Output of a DFT surrogate for real and hypothetical materials.

Y2IrSi2 (P4/mbm, No. 127)
functional: ML-DFT-r2SCAN
lowest bulk plasmon energy: 16.5 eV

Y15Sc6Se3O20 (Immm, No. 71)
functional: ML-DFT-r2SCAN
lowest bulk plasmon energy: 2.3 eV

Mg6Ga4Pt3Au3 (I4/mmm, No. 139)
functional: ML-DFT-r2SCAN
lowest bulk plasmon energy: 13.1 eV

Y2ZrN3 (I41/amd)
functional: ML-DFT-r2SCAN
lowest bulk plasmon energy: 1.9 eV

PtTi3B2 (P63/mmc, No. 194)
functional: ML-DFT-r2SCAN
lowest bulk plasmon energy: 15.3 eV

YVGe (P4/nmm, No. 129)
functional: ML-DFT-r2SCAN
lowest bulk plasmon energy: 16.2 eV

MgScAgSnGe (P1)
functional: ML-DFT-r2SCAN
lowest bulk plasmon energy: 13.5 eV

AlV14CuGe3 (Pmmn, No. 59)
functional: ML-DFT-r2SCAN
lowest bulk plasmon energy: 20.0 eV

NaZr2Rh2 (I4/mmm, No. 139)
functional: ML-DFT-r2SCAN
lowest bulk plasmon energy: 11.4 eV

Y3Ni3Tm2Sn (Amm2, No. 38)
functional: ML-DFT-r2SCAN
lowest bulk plasmon energy: 13.6 eV

CaSb2 (Cmce, No. 64)
functional: ML-r2SCAN+rVV10
lowest bulk plasmon energy: 14.2 eV

VNiCoGa (I-4m2, No. 119)
functional: ML-DFT-r2SCAN
lowest bulk plasmon energy: 16.5 eV

Ca2Pt3Hf4Ge (P-4m2, No. 115)
functional: ML-DFT-r2SCAN
lowest bulk plasmon energy: 13.8 eV

Pd3Pt3Si2 (Pmmm, No. 47)
functional: ML-DFT-r2SCAN
lowest bulk plasmon energy: 19.5 eV

Gd6Mg23C (Fm-3m, No. 225)
functional: ML-DFT-r2SCAN
lowest bulk plasmon energy: 11.4 eV

WNiSi (Pnma, No. 62)
functional: ML-DFT-r2SCAN
lowest bulk plasmon energy: 22.8 eV

Hf2LiO (P21/m, No. 11)
functional: ML-DFT-r2SCAN
lowest bulk plasmon energy: 14.7 eV

SrMg5Al2 (Immm, No. 71)
functional: ML-DFT-r2SCAN
lowest bulk plasmon energy: 11.2 eV

B3CrO (Pm-3m, No. 221)
functional: ML-DFT-r2SCAN
lowest bulk plasmon energy: 10.1 eV

Ba2MgSn (Fm-3m, No. 225)
functional: ML-DFT-r2SCAN
lowest bulk plasmon energy: 8.9 eV

Ca3Pd2In9 (Immm, No. 71)
functional: ML-DFT-r2SCAN
lowest bulk plasmon energy: 11.7 eV

Y2Ir3AgSi4 (F-43m)
functional: ML-DFT-r2SCAN
lowest bulk plasmon energy: 18.6 eV

MgHfIrNi (F-43m, No. 216)
functional: ML-DFT-r2SCAN
lowest bulk plasmon energy: 14.8 eV

SrNi4SbN2 (P4/mmm, No. 123)
functional: ML-DFT-r2SCAN
lowest bulk plasmon energy: 13.8 eV